# Predictions of a model fitted to DFT for possibly hypothetical materials (not first-principles results)

compound  method  remark  result
Al₀.₁₂₅Ga₀.₈₇₅As₀.₃₇₅P₀.₆₂₅/In₀.₃₇₅Al₀.₀₆₂₅Ga₀.₅₆₂₅As₀.₁₂₅P₀.₈₇₅ heterojunction grown on GaSb(110)  ML-HSE06+SOC  this method failed a lab check  band offset VBM(Al₀.₁₂₅Ga₀.₈₇₅As₀.₃₇₅P₀.₆₂₅) − VBM(In₀.₃₇₅Al₀.₀₆₂₅Ga₀.₅₆₂₅As₀.₁₂₅P₀.₈₇₅) 0.14 eV
P6₃/mmc CrSb(101̄0) deposited on P4̄m2 AlGaP₂(100) [zincblende (110)]  ML-r2SCAN+rVV10 with HSE06 band edges  this method failed a lab check  ΦBn 0.98 eV
ML BiOBr on an As(0001) electrode  ML-r2SCAN+rVV10  -  unrelaxed work of adhesion 0.24 J m-2
melt-quenched amorphous Fe₀.₄₄Ni₀.₃₉Zr₀.₁₇  ML-DFT (r2SCAN)  a learned potential made the glass; the modulus is about 15% above a fully relaxed glass's  E 123 GPa